Values estimated by a neural network for known or invented materials:

ML-r2SCAN+rVV10 with HSE06 band edges gives monolayer GeSe contacted by Au (110) (remark: this method failed a lab check) a barrier height ΦBn of 0.95 eV.